# Machine-learning estimates for possibly hypothetical materials (not calculations)

1. HfGe in P6₃/mmc, hexagonal: ML-r2SCAN density ρ 10.6 g/cm³
2. 4H-SiC (0001)/VPd₂ interface: ML-r2SCAN with HSE06 band edges (remark: this method failed a lab check) Schottky barrier Φ_p 1.62 eV
3. HAtCl₂ in C2/m, monoclinic: ML-HSE06 bandgap calculated with spin–orbit coupling (SOC) 2.22 eV
4. Sc₆Cd₂AsS₃ in C2/m, monoclinic: ML-r2SCAN position of the lowest plasmon resonance 15.2 eV
5. Ra3Ga2O6 in I4/mmm: ML-r2SCAN energy separation ΔE to the next valence band 0.010 eV
6. YMnGaCu6Ge3 in Fmm2: ML-r2SCAN ε_2^inter(1.5 eV) 28.1
7. BaTh₂Mg₆Zn₄Os₄ in P2₁2₁2₁, orthorhombic: ML-r2SCAN ε_2^inter(1.5 eV) 27.0
8. ZnSi₂ in Cmce, orthorhombic: ML-r2SCAN elastic anisotropy index Aᵁ 0.75
9. MgGeF₆ in P312, trigonal: ML-r2SCAN predicted direct band gap 7.19 eV
10. Mo₃Pb in Pmmn, orthorhombic: ML-r2SCAN net spin moment 0.000 μB/atom
11. Ca₁₃Zn₂Ga₆Pt₄ in P-43m, cubic: ML-r2SCAN imaginary dielectric function ε_2(633 nm) 13.0
12. ZrNb₆Al₅Co₇Ni₂ in P6₃/mmc, hexagonal: ML-r2SCAN lattice vibrational free energy at 600 K -110 meV atom⁻¹
13. NiAl₃SiAs₅ in R3m, rhombohedral: ML-r2SCAN modulus of the electron spin polarization P(E_F) 2.9 %
14. Sc₂Mn₄Nb₁₀Fe₅Co in I4/mmm, tetragonal: ML-r2SCAN ε_2^inter(1.5 eV) 36.6
15. LaScO₃ (001) (orthorhombic perovskite structure)/K (110) interface: ML-r2SCAN+rVV10 vertical distance across the interface 2.27 Å
16. Hf2Zr4N2O in Pnnm: ML-r2SCAN ε_2^inter(1 eV) 28.1
17. Au2NiIrGe2 in Ibam: ML-r2SCAN Re ε_r at 633 nm wavelength 1.3
18. Rh2Ir2Pt in P-3m1: ML-r2SCAN T_lum (film thickness 10 nm) 10.6 %
19. CaMn(NO₃)₂ in R-3, rhombohedral, temperature: 300 K: ML-r2SCAN+U anharmonic linewidth/frequency (heat-capacity-weighted, %) 4.24
20. SrIr₄Pd₃ in R32, rhombohedral: ML-r2SCAN worst-axis resistivity scaling figure of merit ρ_0 × λ 23.3 ×10⁻¹⁶ Ω m²
21. OsRh in Pm-3m: ML-r2SCAN maximum local magnetic moment 0.44 Bohr magnetons
22. NiAuSe2 in P63/mmc: ML-r2SCAN spectral reflectance R(λ) at 550 nm 38.9 %
23. FeBZrO5 in Cmc21: ML-r2SCAN+U lattice vibrational free energy at 100 K 85.4 meV atom⁻¹
24. Sr₂Ru in I4/mmm, tetragonal: ML-r2SCAN lateral contraction ratio ν 0.264